Surrogate-model predictions for known or invented materials (not simulated directly):

Calculations on amorphous SiO2/HfO2 with a mixed-oxide dipole layer (75% Ga, 25% In) with ML-DFT (r2SCAN) (remark: a learned potential made the glass; this method failed a lab check; the HfO2 is largely crystalline) yield a Vth shift of 0.047 V.
Calculations on amorphous SiO2/HfO2 with a mixed-oxide dipole layer (75% V, 25% Gd) with ML-DFT (r2SCAN) (remark: a learned potential made the glass; this method failed a lab check; the HfO2 is largely crystalline) yield a Vth shift of -0.240 V.